The numbers that follow are not calculations or measurements: all are machine-learned estimates of what the specified method would give. Some random noise has been added.

[ML-HSE06 hybrid DFT] The association energy (neutral pair from neutral constituents, energy cost of separating the pair) for the Y_Si–Ta_Ge pair in zincblende Si0.5Ge0.5 (compositionally ordered alloy) is 3.2 eV.
With exchange and correlation described by ML-HSE06 hybrid DFT, the capture energy (drop in energy on adding one neutral interstitial to the neutral cluster) for an extra Zr atom between lattice sites attached to a complex of one vacancy and three Se on adjoining lattice sites in diamond-cubic Ge (Fd-3m, no. 227) is 2.73 eV.
With ML-HSE06 hybrid DFT, the binding energy (positive if they attract) (between neutral defects) for a complex of a substitutional chromium impurity and zirconium in an interstitial position (Cr_{Si}–Zr_{i}) in diamond cubic Si is 2.42 eV.
Estimated interstitial-to-cluster binding energy for an extra Cl atom between lattice sites added to a vacancy whose nearest neighbours include one S in α-germanium (remark: all defects neutral) (ML-HSE06 hybrid DFT): 3.0 eV.
In ML-HSE06 hybrid DFT, the cumulative binding energy associated with a single Sb3BeV defect in diamond cubic silicon (Fd-3m, No. 227) (remark: all defects neutral) is 6.53 eV.
The pairing energy (neutral pair from neutral constituents, energy cost of separating the pair) obtained with ML-HSE06 hybrid DFT for interstitial Au next to interstitial C in zinc-blende SiGe (F-43m, an ordered alloy) is 1.3 eV.
As for a pair made of Cd at the Si position and Se at the Si position (CdSi–SeSi) in zincblende SiGe (an ordered alloy), the binding energy (positive if they attract) (between neutral defects) with ML-HSE06 hybrid DFT comes out at 1.7 eV.
What does ML-HSE06 hybrid DFT give for the association energy (neutral pair from neutral constituents, positive means attraction) of the Sr–Ru complex (Sr_Si–Ru_Si) in zinc-blende SiGe (F-43m, an ordered alloy)? about 0.8 eV.
System: a monovacancy with three Zn substituted in its first shell in diamond-cubic Ge (Fd-3m) with the B_i defect attached (remark: all defects neutral); functional: ML-HSE06 hybrid DFT; stepwise interstitial binding energy: about 2.88 eV.
Entry for Al incorporated on the Si sublattice complexed with a N interstitial in zincblende SiGe (alloy with ordered site occupancy): ML-HSE06 hybrid DFT binding energy (neutral defects, energy released on pairing) = about 1.1 eV.
In this work, the E_bind for neutral defects (positive means attraction) for an interstitial Co atom paired with an interstitial Zn atom in germanium (Ge) at the ML-HSE06 hybrid DFT level is 1.2 eV.
The entry for Ga on Si's site next to interstitial vanadium in zinc-blende SiGe (F-43m, an ordered alloy) records the ML-HSE06 hybrid DFT binding energy (positive if they attract) (between neutral defects) as 0.9 eV.
Checked the ML-HSE06 hybrid DFT binding energy (positive if they attract) (between neutral defects) for a pair made of Ta at an interstitial site and Pd at a substitutional site (Ta$_{\mathrm{i}}$–Pd$_{\mathrm{Si}}$) in Si-I and got 1.7 eV.
The ML-HSE06 hybrid DFT number for the pair binding energy (neutral defects, energy cost of separating the pair) of the zinc-lithium pair (Zn_Si–Liᵢ) in zinc-blende SiGe (ordered alloy phase) is 1.84 eV.
The pairing energy (neutral defects, positive means attraction) obtained with ML-HSE06 hybrid DFT for the chromium-phosphorus pair (CrGe–PGe) in diamond-cubic Ge is about 2.1 eV.
